A fitted model's guesses for known or invented materials.

interface of AlAs with ZnS, coherently strained to (001)-oriented GaAs / ML-HSE06 + SOC (remark: this method failed a lab check) / CBM of ZnS relative to AlAs -0.10 eV
interface of Al0.3125Ga0.6875As with In0.5Ga0.5P, coherently strained to (001)-oriented In0.3125Ga0.6875As0.5P0.5 / ML-HSE06 + SOC (remark: this method failed a lab check) / CBM of In0.5Ga0.5P relative to Al0.3125Ga0.6875As -0.07 eV
In0.5Al0.5As0.875Sb0.125/InP0.875Sb0.125 on GaSb(001) / ML-HSE06 + SOC (remark: this method failed a lab check) / CBM of InP0.875Sb0.125 relative to In0.5Al0.5As0.875Sb0.125 -0.22 eV
interface of AlP0.75Sb0.25 with AlAs0.875P0.125, coherently strained to (001)-oriented Si0.75Ge0.25 / ML-HSE06 + SOC (remark: this method failed a lab check) / CBM of AlAs0.875P0.125 relative to AlP0.75Sb0.25 0.14 eV
interface of AlP with GaAs0.75P0.25, coherently strained to (001)-oriented GaAs / ML-HSE06 + SOC (remark: this method failed a lab check) / CBM of GaAs0.75P0.25 relative to AlP 0.47 eV
interface of Hg0.25Cd0.75Se0.375Te0.625 with MgTe, coherently strained to (001)-oriented CdTe / ML-HSE06 + SOC (remark: this method failed a lab check) / CBM of MgTe relative to Hg0.25Cd0.75Se0.375Te0.625 1.65 eV
interface of CdSe with Al0.0625Ga0.9375As0.8125P0.1875, coherently strained to (001)-oriented InP / ML-HSE06 + SOC (remark: this method failed a lab check) / CBM of Al0.0625Ga0.9375As0.8125P0.1875 relative to CdSe 0.43 eV
interface of In0.75Ga0.25P with InAs, coherently strained to (001)-oriented InP / ML-HSE06 + SOC (remark: this method failed a lab check) / CBM of InAs relative to In0.75Ga0.25P -0.53 eV
interface of GaP0.625Sb0.375 with GaAs, coherently strained to (110)-oriented Ge / ML-HSE06 + SOC (remark: this method failed a lab check) / CBM of GaAs relative to GaP0.625Sb0.375 -0.28 eV
interface of In0.375Ga0.625As0.875Sb0.125 with CdSe, coherently strained to (001)-oriented InP / ML-HSE06 + SOC (remark: this method failed a lab check) / CBM of CdSe relative to In0.375Ga0.625As0.875Sb0.125 -0.07 eV
interface of Al0.6875Ga0.3125P with Al0.875Ga0.125As0.875P0.125, coherently strained to (001)-oriented GaAs / ML-HSE06 + SOC (remark: this method failed a lab check) / CBM of Al0.875Ga0.125As0.875P0.125 relative to Al0.6875Ga0.3125P 0.29 eV
interface of In0.0625Al0.25Ga0.6875As with Al0.75Ga0.25As, coherently strained to (001)-oriented Al0.3125Ga0.6875As / ML-HSE06 + SOC (remark: this method failed a lab check) / CBM of Al0.75Ga0.25As relative to In0.0625Al0.25Ga0.6875As 0.10 eV
interface of InAs0.1875P0.8125 with Al0.6875Ga0.3125Sb, coherently strained to (001)-oriented In0.25Ga0.75Sb / ML-HSE06 + SOC (remark: this method failed a lab check) / CBM of Al0.6875Ga0.3125Sb relative to InAs0.1875P0.8125 1.06 eV
In0.1875Al0.125Ga0.6875As/ZnSe on GaAs(001) / ML-HSE06 + SOC (remark: this method failed a lab check) / CBM of ZnSe relative to In0.1875Al0.125Ga0.6875As 0.16 eV
interface of AlAs with GaAs0.625P0.0625Sb0.3125, coherently strained to (001)-oriented GaP0.625Sb0.375 / ML-HSE06 + SOC (remark: this method failed a lab check) / CBM of GaAs0.625P0.0625Sb0.3125 relative to AlAs -0.02 eV
interface of GaAs0.625Sb0.375 with AlAs, coherently strained to (001)-oriented GaAs / ML-HSE06 + SOC (remark: this method failed a lab check) / CBM of AlAs relative to GaAs0.625Sb0.375 -0.05 eV